Predictions of a model fitted to DFT for materials that may not exist (not simulated directly).

Compound	Symmetry	Method	Incompressibility [GPa]
TaTi4Zn4Ga3Pt9	Cmce	ML-DFT-PBEsol	193